Properties predicted by machine learning for real and hypothetical materials (not simulated directly).

ML-hybrid DFT (HSE06) run on GeTaO4(001) (Pmmn), from the bulk band edges finished: VBM depth below vacuum = 7.33 eV